compound, symmetry, system, method, remark, result
SrSiOSe2, P2_12_12_1, -, ML-DFT (r2SCAN), -, max. piezo charge constant d (shear mode) 9.0 pC/N
"Si/SiGe (Ge fraction 0.125) interface, coherently strained to (110)-oriented In0.232Ga0.768As", -, -, ML-HSE06 + spin-orbit coupling, -, estimated band gap Eg of Si 0.64 eV
Ba6RhAg, R-3, -, ML-DFT (r2SCAN), -, bulk resistivity × electron mean free path 47.4 ×10⁻¹⁶ Ω m²
N2TiMn2, C2/m, -, ML-DFT (r2SCAN), -, −ε1/ε2 at 633 nm 0.03
CoSiTe3, R-3, -, ML-r2SCAN+rVV10, -, hole effective mass in the ab plane 0.99 m₀
HoFe2S5, Cmcm, -, ML-r2SCAN+U, 4f moments left out, magnetization M 0.000 μB/atom
SrBiO2I, Cmcm, -, ML-r2SCAN + spin-orbit coupling, -, spin-splitting energy ΔE (VB) 0.00 meV
CaLaNi4Si2, P-6m2, -, ML-DFT (r2SCAN), -, bulk modulus under hydrostatic loading 92 GPa
orthorhombic RuAs2(001) grown on tetragonal KN3(100), -, -, ML-r2SCAN+rVV10, -, d_min (film–substrate) 2.10 Å
C22H24Cd2N10O12Se2, P-1, -, ML-r2SCAN+rVV10, -, estimated smallest direct gap 2.99 eV
BaCaW2O8, I-4m2, -, ML-DFT (r2SCAN), -, "largest thin-film piezoelectric coefficient e31,f 0.090 C/m2"
SmCu2Al, Pnma, -, ML-DFT (r2SCAN), -, crystal density 7.18 g cm⁻³
HfI3, C2/m, -, ML-r2SCAN+rVV10, -, V/N 36.7 A^3/atom
Rh4GeSn6, I-42m, -, ML-DFT (r2SCAN), -, elastic constant C12 80 GPa
Sr5BaB2O8F2, Fmm2, -, ML-DFT (r2SCAN), -, ionic permittivity 10.0
BaPd(NO3)2, R-3, at 300 K, ML-DFT (r2SCAN), -, phonon thermal diffusivity 0.65 mm²/s